Learned estimates of DFT results for materials that may not exist.

With ML-DFT (r2SCAN), we obtain for the neutral Va$_\text{O}$ defect in Ba$_{4}$HgFe$_{3}$O$_{12}$ (#229) (μ_O at the O-rich limit) a ΔE$_{f}$ of 0.04 eV.
Calculations on the neutral Va$_\text{C}$ defect in SrTa$_{5}$C$_{6}$ (#12) (μ_C at the C-rich limit) with ML-DFT (r2SCAN) yield a ΔE$_{f}$ of 0.24 eV.
With ML-DFT (r2SCAN), we obtain for a neutral O vacancy in CaMn3O6 (Cmc21) (O-rich) a ΔE$_{f}$ of 2.57 eV.
With ML-DFT (r2SCAN), we obtain for the neutral Va$_\text{Sr}$ defect in Sr$_{3}$RuO$_{5}$ (#54) (μ_Sr at the Sr-rich limit) a ΔE$_{f}$ of 5.04 eV.
Calculations on the neutral Va$_\text{As}$ defect in RhAs (#109) (μ_As at the As-rich limit) with ML-DFT (r2SCAN) yield a ΔE$_{f}$ of 1.43 eV.
With ML-DFT (r2SCAN), we obtain for a neutral Zn vacancy in ZnSnSiO5 (Pnna) (Zn-rich) a ΔE$_{f}$ of 6.78 eV.
Calculations on a neutral Ti vacancy in Ti8ON2 (C2/m) (Ti-rich) with ML-DFT (r2SCAN) yield a ΔE$_{f}$ of 2.75 eV.
With ML-DFT (r2SCAN), we obtain for the neutral Va$_\text{Al}$ defect in PdAl (#11) (μ_Al at the Al-rich limit) a ΔE$_{f}$ of 2.20 eV.
With ML-DFT (r2SCAN), we obtain for the neutral Va$_\text{O}$ defect in Ni$_{3}$Mo$_{2}$O$_{9}$ (#2) (μ_O at the O-rich limit) a ΔE$_{f}$ of 3.93 eV.
Calculations on the neutral Va$_\text{O}$ defect in Sr$_{8}$Rh$_{3}$OsO$_{16}$ (#47) (μ_O at the O-rich limit) with ML-DFT (r2SCAN) yield a ΔE$_{f}$ of 3.09 eV.
With ML-r2SCAN+U, we obtain for the neutral Va$_\text{Cr}$ defect in YCrTeO$_{6}$ (#163) (μ_Cr at the Cr-rich limit) a ΔE$_{f}$ of 9.15 eV.
With ML-DFT (r2SCAN), we obtain for the neutral Va$_\text{C}$ defect in Zr$_{3}$CSb (#63) (μ_C at the C-rich limit) a ΔE$_{f}$ of 2.78 eV.
Calculations on the neutral Va$_\text{O}$ defect in PbIrO$_{3}$ (#15) (μ_O at the O-rich limit) with ML-DFT (r2SCAN) yield a ΔE$_{f}$ of 2.40 eV.
Calculations on the neutral Va$_\text{Se}$ defect in CuHg$_{2}$TlSe$_{4}$ (#121) (μ_Se at the Se-rich limit) with ML-r2SCAN+rVV10 yield a ΔE$_{f}$ of 1.27 eV.
Calculations on the neutral Va$_\text{S}$ defect in Y$_{2}$SeS$_{2}$ (#15) (μ_S at the S-rich limit) with ML-r2SCAN+rVV10 yield a ΔE$_{f}$ of 4.97 eV.
With ML-DFT (r2SCAN), we obtain for the neutral Va$_\text{O}$ defect in Ba$_{2}$AlO$_{2}$N (#36) (μ_O at the O-rich limit) a ΔE$_{f}$ of 6.34 eV.
With ML-r2SCAN+rVV10, we obtain for the neutral Va$_\text{O}$ defect in C$_{6}$H$_{6}$O$_{6}$U (#58) (μ_O at the O-rich limit) a ΔE$_{f}$ of 3.90 eV.
Calculations on the neutral Va$_\text{Li}$ defect in LiCuZnGeTe$_{4}$ (#82) (μ_Li at the Li-rich limit) with ML-r2SCAN+rVV10 yield a ΔE$_{f}$ of 1.60 eV.
With ML-r2SCAN+rVV10, we obtain for the neutral Va$_\text{K}$ defect in KGaTe$_{2}$ (#140) (μ_K at the K-rich limit) a ΔE$_{f}$ of 3.25 eV.
With ML-DFT (r2SCAN), we obtain for a neutral Ni vacancy in Hf3NiPt2 (Pnma) (Ni-rich) a ΔE$_{f}$ of 1.93 eV.
With ML-DFT (r2SCAN), we obtain for a neutral O vacancy in Cu8Zn7P12O48 (P1) (O-rich) a ΔE$_{f}$ of 0.40 eV.
Calculations on a neutral Sr vacancy in SrAl3Zn19Ag6Au9 (Imma) (Sr-rich) with ML-DFT (r2SCAN) yield a ΔE$_{f}$ of 2.97 eV.
With ML-DFT (r2SCAN), we obtain for the neutral Va$_\text{Al}$ defect in Ti$_{6}$Al$_{14}$Ir$_{3}$ (#1) (μ_Al at the Al-rich limit) a ΔE$_{f}$ of 1.25 eV.
With ML-r2SCAN+rVV10, we obtain for a neutral S vacancy in CsCaAsS4 (P21/m) (S-rich) a ΔE$_{f}$ of 0.77 eV.